* a-La-Mg-Hf-O-N (cation ratio La:Mg:Hf = 51:31:18, N/(N+O) = 0.49): ML-r²SCAN+rVV10 (remark: a learned potential made the glass) material density 6.18 g cm⁻³
* Sc4Au7Si6 [Im-3m]: ML-r2SCAN bulk elastic modulus 130 GPa
* cubic MgAu(100) on a NaCl-type TbAs(100) substrate: ML-r²SCAN+rVV10 (remark: this method failed a lab check) work of separation 1.41 J/m2
* C impurity in Ni at T = 550 K: ML-r2SCAN ΔG_seg at grain boundaries -0.82 eV